Surrogate-model predictions

Q: What does estimated HSE06 give for nitrogen in an interstitial position complexed with carbon in an interstitial position in cubic Y2O3 (space group Ia-3) (remark: shallow levels aren't counted)?
A: The (3+/+) charge transition level above the VBM is 2.13 eV.

Q: What does surrogate HSE06 give for a beryllium dopant on a carbon site complexed with a boron dopant on a silicon site in 4H-SiC (remark: shallow levels aren't counted)?
A: The (2-/3-) charge transition level above the VBM is 2.81 eV.

Task: estimate the estimated HSE06 result for a sulfur dopant on an arsenic site complexed with a potassium dopant on a gallium site in CuAu-I ordered InGaAs2 (space group P-4m2) (ordered alloy) (remark: shallow levels aren't counted).
Answer: (0/-) charge transition level above the VBM 0.14 eV

Q: What does surrogate HSE06 give for manganese in an interstitial position complexed with a lattice vacancy in diamond cubic Si (space group Fd-3m) (remark: shallow levels aren't counted)?
A: The (+/0) charge transition level above the VBM is 0.36 eV.

Q: What does ML-predicted HSE06 give for Al on C's site next to interstitial Li in C (space group Fd-3m) (remark: shallow levels aren't counted)?
A: The (+/0) charge transition level above the VBM is 0.29 eV.

Q: What does estimated HSE06 give for lithium in an interstitial position complexed with a sodium dopant on a hafnium site in monoclinic HfO2 (space group P21/c) (remark: shallow levels aren't counted)?
A: The (0/2-) charge transition level above the VBM is 1.34 eV.

Q: What does estimated HSE06 give for a nitrogen dopant on an oxygen site complexed with a silver dopant on an indium site in bixbyite In2O3 (remark: shallow levels aren't counted)?
A: The (2+/+) charge transition level above the VBM is 1.24 eV.

Q: What does ML-predicted HSE06 give for a rhenium dopant on a scandium site complexed with a germanium dopant on a scandium site in C-type Sc2O3 (remark: shallow levels aren't counted)?
A: The (2-/3-) charge transition level above the VBM is 5.34 eV.

Task: estimate the estimated HSE06 result for a molybdenum dopant on a gallium site complexed with a carbon dopant on a gallium site in monoclinic Ga2O3 (remark: shallow levels aren't counted).
Answer: (3+/2+) charge transition level above the VBM 1.92 eV

Q: What does ML-predicted HSE06 give for a lithium dopant on a tungsten site complexed with a beryllium dopant on a tungsten site in tungstenite (WS2) (space group P63/mmc) (remark: shallow levels aren't counted)?
A: The (0/-) charge transition level above the VBM is 0.21 eV.

Task: estimate the estimated HSE06 result for an arsenic dopant on an oxygen site complexed with an aluminum dopant on a silicon site in Hf1 O4 Si1 (space group I41/amd) (remark: shallow levels aren't counted).
Answer: (4+/2+) charge transition level above the VBM 1.68 eV

Task: estimate the estimated HSE06 result for a titanium dopant on a silicon site complexed with a lanthanum dopant on a silicon site in N2 O1 Si2 (space group Cmc21) (remark: shallow levels aren't counted).
Answer: (0/-) charge transition level above the VBM 1.74 eV

Task: estimate the ML-HSE06 result for a tantalum dopant on an indium site complexed with a silicon dopant on an indium site in zinc blende InP (remark: shallow levels aren't counted).
Answer: (3+/2+) charge transition level above the VBM 0.7 eV

Task: estimate the surrogate HSE06 result for copper in an interstitial position complexed with a chlorine dopant on an oxygen site in sapphire (Al2O3) (remark: shallow levels aren't counted).
Answer: (2+/0) charge transition level above the VBM 6.59 eV

Q: What does ML-HSE06 give for Y on Al's site next to Zr on La's site in rhombohedral LaAlO3 (space group R-3c) (remark: shallow levels aren't counted)?
A: The (0/-) charge transition level above the VBM is 5.32 eV.

Q: What does ML-estimated HSE06 give for a missing nitrogen atom complexed with a niobium dopant on a silicon site in β-Si3N4 (remark: shallow levels aren't counted)?
A: The (0/-) charge transition level above the VBM is 3.39 eV.